amorphous aluminum lanthanum silicon oxide (Al0.55La0.4Si0.05O1.525) by an ML model of a learned potential → density 4.5 g/cm³